Properties predicted by machine learning for materials that may not exist

According to ML-HSE06 + SOC, the junction between InGaAs (In fraction 0.125) and Ge, coherently strained to (001)-oriented Al₀.₀₆₂₅Ga₀.₉₃₇₅As₀.₆₂₅Sb₀.₃₇₅ (remark: this method failed a lab check) has a ΔE_v (In₀.₁₂₅Ga₀.₈₇₅As relative to Ge) of -0.53 eV. According to ML-r2SCAN+rVV10 with HSE06 band edges, a Cr (110) coating on MgF₂ (101) (rutile structure) has an n-type SBH of 2.92 eV. At the ML-r2SCAN+rVV10 level, CsNaTe (space group P4/nmm) shows a hole effective mass of 1.56 mₑ. At the ML-r²SCAN level, RbPdSe (space group P2₁/c) shows a compression modulus of 25.8 GPa. According to an ML model of a dielectric-dependent hybrid + SOC, the junction between KTaO₃ and CaSn₀.₂₅Ti₀.₇₅O₃, coherently strained to (001)-oriented K₀.₅Na₀.₅Ta₀.₅Nb₀.₅O₃ (remark: this method failed a lab check) has a ΔE_v (KTaO₃ relative to CaSn₀.₂₅Ti₀.₇₅O₃) of 0.01 eV. According to ML-r2SCANh, ThHf₇O₁₆ (space group Fm-3m) has a static ε_r of 25.0. At the ML-HSE06 level, the (011) surface of SrO2 (space group P2/c) (from the bulk band edges) shows an ionisation energy of 5.05 eV. At the ML-r²SCAN level, a neutral Y vacancy in Y3Sc4Pd6O15 (space group Cm) (Y-rich) shows a formation enthalpy of 10.26 eV. According to ML-r²SCAN, K₄RaH₆ (space group Cmcm) has a CBM effective mass of 0.80 mₑ. At the ML-r²SCAN level, Mg₂Pd₅In (space group Pbam) shows a ħω_p of 4.45 eV. According to ML-r²SCAN, Sc₅TiFe₆ (space group Cmmm) has a ħω_p of 4.14 eV. At the ML-r2SCAN+U level, KCa2PuO6 (space group R3) shows a compression modulus of 77 GPa. At the ML-HSE06 + SOC level, the junction between InAs and In₀.₀₆₂₅Al₀.₂₅Ga₀.₆₈₇₅As₀.₁₈₇₅Sb₀.₈₁₂₅, coherently strained to (110)-oriented InP (remark: this method failed a lab check) shows a ΔE_c (In₀.₀₆₂₅Al₀.₂₅Ga₀.₆₈₇₅As₀.₁₈₇₅Sb₀.₈₁₂₅ relative to InAs) of 0.87 eV. At the ML-r²SCAN level, a Hf₅Sn₃/diamond (111) Schottky junction shows an areal energy density of the interface of 2.79 J m-2. At the ML-HSE06 + SOC level, In0.3125Ga0.6875As0.3125Sb0.6875/Cd0.4375Mg0.5625S0.375Se0.625 on InP(001) (remark: this method failed a lab check) shows a ΔE_c (Cd₀.₄₃₇₅Mg₀.₅₆₂₅S₀.₃₇₅Se₀.₆₂₅ relative to In₀.₃₁₂₅Ga₀.₆₈₇₅As₀.₃₁₂₅Sb₀.₆₈₇₅) of 0.08 eV. At the ML-r2SCAN+rVV10 level, monolayer HfSe2 on Ir(100) shows an unrelaxed work of adhesion of 1.54 J m-2. At the ML-r2SCAN+rVV10 level, CdZn₂Se₃ (space group R3m) shows a modulus of rigidity (G) of 22.4 GPa. According to ML-r²SCAN, amorphous SiO2/HfO2 with an oxide layer of 50% Ce and 50% Lu (remark: a learned potential made the glass; this method failed a lab check; the HfO2 is largely crystalline) has a threshold voltage shift of -0.368 V. At the ML model of the study of adsorption in HSE06 (starting from r2SCAN's structures) level, a (010) slab of LiAl₃ (space group Imm2) shows a HSE06 ΔE_ads(H) of -0.18 eV. According to ML-r2SCAN+rVV10, a V_Se⁰ center in Rb₃La₃NpSe₈ (space group R-3m) (Se-rich) has a formation enthalpy of 4.20 eV. According to ML-r2SCAN+rVV10, R-3c Zr3O(0001) on P42/nmc ZrO2(100) (remark: this method failed a lab check) has a work of separation per unit area of 2.47 J m-2. According to ML-r²SCAN, Cr₂CoPt₂ (space group I4/mmm) has a compression modulus of 177 GPa. At the ML-r²SCAN level, the crystalline W₃TiN₄/amorphous HfO₂ interface (remark: a learned potential made the glass) shows an unrelaxed W_sep of 2.39 J m-2. At the ML-r²SCAN level, a TaPd₃/CdSe (0001) Schottky junction shows an areal energy density of the interface of 0.79 J m-2. At the ML-r²SCAN level, LaInWO₆ (space group P2/c) shows a predicted VBM–CBM gap of 3.47 eV. According to ML-r²SCAN, CGaCu4 (space group P-6m2) has a ħω_p of 5.46 eV. According to ML-r²SCAN, the a-SiO₂/a-HfO₂ interface with Be–Th oxide interlayer (cation ratio 50:50) (remark: a learned potential made the glass; this method failed a lab check; the HfO2 is largely crystalline) has a threshold voltage shift of -0.206 V. According to an ML model of a dielectric-dependent hybrid + SOC, PbHf0.25Ge0.75O3/YScO3 on AgNbO3(001) (remark: this method failed a lab check) has a ΔE_c (YScO₃ relative to PbHf₀.₂₅Ge₀.₇₅O₃) of 2.98 eV. At the ML model of a dielectric-dependent hybrid + SOC level, the junction between β-(Al₀.₇₅Ga₀.₂₅)₂O₃ and β-Al₁.₂₅In₀.₅Ga₀.₂₅O₃, coherently strained to (010)-oriented β-Ga₂O₃ (remark: this method failed a lab check) shows a ΔE_c (β-Al₁.₂₅In₀.₅Ga₀.₂₅O₃ relative to β-Al₁.₅Ga₀.₅O₃) of -1.08 eV. According to ML-DD-RSH-CAM, a Si_N center in HgSiN₂ (space group Pna2₁) (remark: further charges may be stable) has a (1+/0) charge transition level above the VBM of 1.59 eV. At the ML-r²SCAN level, Li₂Ti₃O₇ (space group Cc) shows a predicted VBM–CBM gap of 3.31 eV. At the ML-r2SCAN with HSE06's shift level, glassy Se-Ge-In (45 at.% Ge and 9 at.% In, balance Se) (remark: a learned potential made the glass; this method failed a lab check) shows a predicted Tauc gap energy E_T of 0.59 eV.